Properties predicted by machine learning for materials that may not exist:

Compound  Symmetry  Theory  Interband ε2 (2 eV)
Ca$_2$Mg$_4$SbAl$_3$  P-4m2  ML-r2SCAN  24.4
CuSbTe$_3$  Cmc2$_1$  ML-r²SCAN+rVV10  15.3
Sc$_3$Ni$_2$Zn intermetallic  Pbcn  ML-r2SCAN  10.6
MnP  I41md  ML-r2SCAN  18.7